Estimates from a network trained on simulations for real and hypothetical materials (not calculations):

According to ML-r²SCAN+rVV10 with HSE06 band edges, hexagonal Tc(0001)/hexagonal CdSe(10-10) (remark: this method failed a lab check) has an electron injection barrier of -0.13 eV. At the ML-r²SCAN+rVV10 with HSE06 band edges level, C15 MgCu2(110)/palmierite-type Ba3P2O8(0001) (remark: this method failed a lab check) shows an electron injection barrier of 2.37 eV.